Throughout this document, values are a machine-learned model's estimates of what the named functional would produce, not calculations or measurements. Some random noise has been added.

Checked the ML-predicted hybrid DFT (HSE06) stepwise interstitial binding energy for Hf at an interstitial site held at a dopant-vacancy complex of composition Te4V in Ge (remark: all defects neutral) and got 1.3 eV.
In the ML-predicted hybrid DFT (HSE06) description of an interstitial Zr atom paired with Pd at the Ge position in rutile GeO<sub>2</sub>, the binding energy E<sub>b</sub> (neutral pair from neutral constituents, energy released on pairing) is 4.00 eV.
The ML-predicted DFT (r2SCAN) number for the work of adhesion (energy per area to part the interface into relaxed surfaces, leaving the impurity where the energy is lower) of Ag(001) deposited over Cr at a coverage of 1.09 ML on tungsten carbide-type TaN(10-10) (remark: not checked against measurements) is 2.8 J/m2.
Evaluating the capture energy (drop in energy on adding one neutral interstitial to the neutral cluster) for one Mn atom in an interstitial position trapped by a dopant-vacancy complex of composition MgV in α-Ge with ML-predicted hybrid DFT (HSE06) gives 2.54 eV.
Estimated segregation energy (minimum dopant energy over interface sites minus its energy within the semiconductor) for one O atom in an interstitial position at the interface between Sn and Si(110) (remark: an idealized interface) (ML-predicted DFT (r2SCAN)): about -0.4 eV.
For the Sc_i–S_i complex in tungstenite (WS2) (#194), the ML-predicted hybrid DFT (HSE06) binding energy of the complex (isolated defects minus complex) for neutral pair from neutral constituents is 1.3 eV.
The table lists the ML-predicted DFT (r2SCAN) relaxed work of adhesion for the Rh(111)/Ni2B(101) junction incorporating 2.4 atoms/nm² of F (remark: not checked against measurements) as 2.9 J/m2.
